Surrogate-model predictions

Formula, Method, Ideal work of separation (W_sep) [J/m^2]
Fm-3m ThSe(100) on P41212 Ti5Si4(001), surrogate r2SCAN+rVV10, 2.04